Estimates for ideal, clean interfaces

rhombohedral Ba3As2O8(01-12)/cubic YNiBi(110) interface by ML-r²SCAN+rVV10 -> interfacial work of separation 0.78 J/m²